{"formula": "Zr2ON", "sg": "P63/mmc, #194", "case": "neutral Zr-site vacancy (V_Zr), Zr-rich", "xc": "ML-r²SCAN", "formation energy [eV]": 1.30}
{"formula": "CsZrSi3Te2S6", "sg": "P21/c", "case": "neutral Zr vacancy, Zr-rich", "xc": "ML-r2SCAN+rVV10", "formation energy [eV]": 5.70}
{"formula": "MgBi2O4", "sg": "P42/mbc", "case": "neutral O vacancy, O-rich", "xc": "ML-r²SCAN", "formation energy [eV]": 3.71}
{"formula": "V3GaC2", "sg": "P63/mmc, #194", "case": "neutral vanadium-site vacancy (v_V), V-rich", "xc": "ML-r²SCAN", "formation energy [eV]": 3.41}
{"formula": "Bi3Cd5O12", "sg": "P-62m, #189", "case": "neutral O-site vacancy (V_O), O-rich", "xc": "ML-r²SCAN", "formation energy [eV]": 0.55}
{"formula": "LiAcMo6Se6S2", "sg": "P1, #1", "case": "neutral S-site vacancy (V_S), S-rich", "xc": "ML-r2SCAN+rVV10", "formation energy [eV]": 3.71}
{"formula": "Ac2VO4(AsO4)", "sg": "I-4m2, #119", "case": "neutral vanadium-site vacancy (v_V), V-rich", "xc": "ML-r²SCAN", "formation energy [eV]": 13.77}
{"formula": "KThS3", "sg": "Fddd", "case": "neutral K vacancy, K-rich", "xc": "ML-r²SCAN", "formation energy [eV]": 4.08}
{"formula": "MgFe7Ir4Ta4O24", "sg": "P1, #1", "case": "neutral O-site vacancy (V_O), O-rich", "xc": "ML-r²SCAN", "formation energy [eV]": 3.81}
{"formula": "Sr6Fe6Ge2Se4N3", "sg": "Cmmm, #65", "case": "neutral N-site vacancy (V_N), N-rich", "xc": "ML-r²SCAN", "formation energy [eV]": 2.56}
{"formula": "FeBiSe3", "sg": "Pnma, #62", "case": "neutral Bi-site vacancy (V_Bi), Bi-rich", "xc": "ML-r2SCAN+rVV10", "formation energy [eV]": 2.18}
{"formula": "MgAg14Ga", "sg": "Amm2", "case": "neutral Ga vacancy, Ga-rich", "xc": "ML-r²SCAN", "formation energy [eV]": 0.88}
{"formula": "Ge4In2O7", "sg": "C2/m, #12", "case": "neutral O-site vacancy (V_O), O-rich", "xc": "ML-r²SCAN", "formation energy [eV]": 3.83}
{"formula": "Na4PuF4(FH)3·2H2O", "sg": "P-1", "case": "neutral H vacancy, H-rich", "xc": "ML-r²SCAN", "formation energy [eV]": 0.80}
{"formula": "BaLiHoSbP5", "sg": "P21/c, #14", "case": "neutral Li-site vacancy (V_Li), Li-rich", "xc": "ML-r²SCAN", "formation energy [eV]": 2.22}
{"formula": "ZrTi3Mo2", "sg": "P-1", "case": "neutral Zr vacancy, Zr-rich", "xc": "ML-r²SCAN", "formation energy [eV]": 2.99}
{"formula": "Mg3Zr4Sc4Pd8", "sg": "P2/m", "case": "neutral Pd vacancy, Pd-rich", "xc": "ML-r²SCAN", "formation energy [eV]": 2.06}
{"formula": "AgZnIn4", "sg": "I422, #97", "case": "neutral Ag-site vacancy (V_Ag), Ag-rich", "xc": "ML-r²SCAN", "formation energy [eV]": 0.32}
{"formula": "IrGe4", "sg": "I41/acd, #142", "case": "neutral Ge-site vacancy (V_Ge), Ge-rich", "xc": "ML-r²SCAN", "formation energy [eV]": 0.87}
{"formula": "Li2LaBC2", "sg": "I4/mmm, #139", "case": "neutral Li-site vacancy (V_Li), Li-rich", "xc": "ML-r²SCAN", "formation energy [eV]": 1.24}
{"formula": "Re21B14H7Se33", "sg": "C2/m, #12", "case": "neutral Se-site vacancy (V_Se), Se-rich", "xc": "ML-r2SCAN+rVV10", "formation energy [eV]": 2.69}
{"formula": "LiTi3C4", "sg": "Pm-3m, #221", "case": "neutral C-site vacancy (V_C), C-rich", "xc": "ML-r²SCAN", "formation energy [eV]": -0.62}
{"formula": "Pt4N", "sg": "Pm-3m, #221", "case": "neutral Pt-site vacancy (V_Pt), Pt-rich", "xc": "ML-r²SCAN", "formation energy [eV]": -0.06}
{"formula": "Ba3Sc2MoO9", "sg": "P-3m1", "case": "neutral O vacancy, O-rich", "xc": "ML-r²SCAN", "formation energy [eV]": 4.70}
{"formula": "Gd2CoIn8", "sg": "P4/mmm", "case": "neutral Gd vacancy, Gd-rich", "xc": "ML-r²SCAN", "formation energy [eV]": 2.26}
{"formula": "BiHoO2", "sg": "P63/mmc, #194", "case": "neutral Ho-site vacancy (V_Ho), Ho-rich", "xc": "ML-r2SCAN+rVV10", "formation energy [eV]": 8.99}
{"formula": "BaAu2GeS4", "sg": "C2221", "case": "neutral S vacancy, S-rich", "xc": "ML-r2SCAN+rVV10", "formation energy [eV]": 1.75}
{"formula": "GdTa7O19", "sg": "P-6c2, #188", "case": "neutral O-site vacancy (V_O), O-rich", "xc": "ML-r²SCAN", "formation energy [eV]": 4.99}
{"formula": "Ag2ZnSnS4", "sg": "I-42m", "case": "neutral Ag vacancy, Ag-rich", "xc": "ML-r²SCAN", "formation energy [eV]": 0.75}
{"formula": "Cu6ZnGe", "sg": "Pmm2, #25", "case": "neutral Cu-site vacancy (V_Cu), Cu-rich", "xc": "ML-r2SCAN+rVV10", "formation energy [eV]": 0.52}
{"formula": "TaPd2Zn", "sg": "P4/mmm, #123", "case": "neutral Pd-site vacancy (V_Pd), Pd-rich", "xc": "ML-r²SCAN", "formation energy [eV]": 2.32}
{"formula": "CH2HgN5", "sg": "P21/c, #14", "case": "neutral N-site vacancy (V_N), N-rich", "xc": "ML-r²SCAN", "formation energy [eV]": 0.58}